Estimates, from a fitted model

Columns: ML-estimated high-frequency relative permittivity; ML-estimated Knoop hardness [HV]; ML-estimated Young's modulus [GPa]; ML-estimated mean atomic volume [Å^3]; ML-estimated Debye temperature Θ_D [K]
Li3Al2N3: 4.06, 984, 212, 9.40, 857
Sr2H3Br: 4.11, 253, 61, 18.10, 309
K7NbSb4: 6.3, 128, 19.7, 38.2, 159
GeO3Zn: 3.76, 1002, 176, 10.09, 491
RbGa5O8: 3.18, 847, 134, 12.88, 432
Y0.68VBi0.32O4: 4.57, 609, 115, 13.46, 393
Nb2Li4MnPb5O15: 5.7, 352, 101, 13.05, 306
Cs2ZnIn2Se5: 4.75, 133, 28.3, 32.4, 153
La3Ti3Nb3PbO19: 5.2, 597, 150, 13.03, 418
Ba2Zn2Fe12O22: 4.93, 788, 145, 12.15, 466
Al0.13Ga0.87N: 4.93, 1624, 277, 11.37, 641
Ca3N10: 3.34, 252, 64, 13.69, 401
Sr0.25Ca0.75F2: 2.07, 189, 99, 14.14, 460
Cu0.68Ag0.294Cs0.006InTe2 (I-42d): 9.4, 168, 47.1, 30.6, 181
Yb3La3BeS9Se: 6.4, 359, 86, 22.6, 277
Be0.9Zn0.1As2: 10.3, 664, 114, 19.33, 394
MnCoO2: 5.1, 554, 148, 10.57, 468
In2Fe0.96Cu0.04S4: 6.9, 329, 61, 22.1, 262
AlCoO3: 4.88, 2148, 356, 8.56, 740
SrP5S7: 5.6, 177, 34.1, 23.0, 252
Cs4MnF6: 2.24, 112, 31.4, 23.2, 190
Y3VO4: 6.9, 1034, 197, 13.61, 485
In2WO6: 4.63, 795, 207, 12.09, 449
AlGa2N3: 4.73, 1672, 293, 11.13, 695
PtGeN2: 10.2, 1399, 274, 11.44, 445
CaCr3Cd2P8: 13.3, 663, 121, 17.89, 363
TmScO3 (Pnma): 4.13, 920, 229, 12.05, 514
LaDy2MnPO4: 5.9, 688, 144, 15.28, 334
BaAg4S3: 7.0, 89, 43.6, 22.4, 186
PbZr0.29Ti0.71O3: 5.8, 488, 108, 13.28, 304
CoGaO6S: 3.23, 724, 117, 11.40, 463
CoS3: 12.4, 799, 173, 15.52, 485